Output of a DFT surrogate for possibly hypothetical materials (not calculations)

We ran ML-HSE06 on a S vacancy in orthorhombic Sc5As3S3 in #25 (remark: further charges may be stable) and found that its (−1/0) acceptor level above the valence band is 0.8 eV.

When amorphous Zn67W18Si15 oxide is calculated with ML-r2SCAN (remark: a learned potential made the glass), the static relative permittivity is 11.